Compound; Symmetry; Case; Functional; Remark; Result
ordered Ba2Sn1.5Ge1.5Ru; P-62m, #189; (10-10) surface plane; ML-r²SCAN+rVV10; -; work function 2.4 eV
In2Ga4Te3Se3; C2/m, #12; -; ML-G0W0 with spin-orbit coupling; -; predicted band gap 1.6 eV
ordered Hg0.5Zn0.5Se; I-42d, #122; Ni_Zn defect; ML-HSE06; further charges may be stable; transition level above valence band (+1/0) 0.0 eV
magnesium selenite (MgSeO3); Pnma, #62; -; ML-r2SCAN; -; predicted band gap 4.7 eV
amorphous 56GeO2-14.3In2O3-29.7SiO2 (mol%); -; -; ML-r²SCAN+rVV10; a learned potential made the glass; Young's modulus 65 GPa
Ge2TaB2; P-6m2; -; ML-r2SCAN; -; resistivity at 300 K 13 μΩ cm
C20H20Br4O8; R-3c, #167; -; ML-HSE06; -; predicted band gap 4.3 eV
amorphous Sn78Zn13Hf9 oxide; -; -; ML-r²SCAN+rVV10; a learned potential made the glass; density 6.8 g/cm³
Hf3Be5Tl; R-3m; (01-15) surface; an ML model of the study of adsorption in HSE06 (starting from r²SCAN's structures); -; adsorption energy of S by HSE06 -3.4 eV
Ni3Al2As2; R-3m, #166; -; ML-PBEsol; -; predicted band gap 0.0 eV
amorphous 82SnO2-13SiO2-5WO3 (mol%); -; -; ML-r²SCAN+rVV10; a learned potential made the glass; Young's modulus 110 GPa
Zr3Pd2C; P4132, #213; palladium diffusion via vacancies, path: the easiest; ML-r²SCAN on a learned potential's paths; -; migration barrier 1.2 eV
crystalline BiAlC2 gate electrode on a-HfSiO4; -; -; ML-r2SCAN; "a learned potential made the glass; this method failed a lab check"; effective work function 4.2 eV
Au(001) bonded to ZnGa2O4(001); -; -; ML-r²SCAN+rVV10 with HSE06 band edges; -; electron barrier 1.5 eV
Ag2NiSiTe4; I-42m, #121; Al_Ni defect; ML-HSE06; further charges may be stable; transition level above valence band (0/-1) 0.6 eV
Cd3BeTe4; P-43m, #215; neutral V_Te defect, Te-rich; ML-r²SCAN+rVV10; -; formation energy 2.5 eV